Machine-learning estimates, not calculations

We ran ML-estimated HSE06 on Ta on the Hf sublattice next to Fe on the Zr sublattice in Hf0.5Zr0.5O2 in hafnia's polar orthorhombic form, with Hf and Zr in alternate (001) planes and found that its binding energy (positive if they attract) (Fermi level at mid-gap) is 0.27 eV.
When As on Se's site next to Ge on Zn's site in zinc-blende ZnSe in F-43m is calculated with surrogate HSE06, the binding energy for As_Se(-1) + Ge_Zn(0) → As_Se–Ge_Zn(-1) is 0.45 eV.